Machine-learning estimates, not calculations

When P63/mmc Zr(0001) on R-3c AlF3(0001) is calculated with ML-r2SCAN+rVV10 (remark: this method failed a lab check: work of separation), the work of interfacial separation is 1.63 J m-2.
When YB$_{12}$ (100) (Fm$\bar{3}$m) on an AlGaN$_2$ (100) (Pmc2$_1$) [wurtzite (11-20)] substrate is calculated with ML-r2SCAN+rVV10 (remark: this method failed a lab check: work of separation), the work of interfacial separation is 3.46 J m-2.
We ran ML-r2SCAN+rVV10 on WSi$_2$ (101) (I4/mmm) on a NbP (101) (I4$_1$md) substrate and found that its work of interfacial separation is 3.1 J m-2.
We ran ML-r2SCAN+rVV10 on P63mc MoN(10-10) on Cmc21 SrBi2Ta2O9(100) (remark: this method failed a lab check: work of separation) and found that its work of interfacial separation is 1.56 J m-2.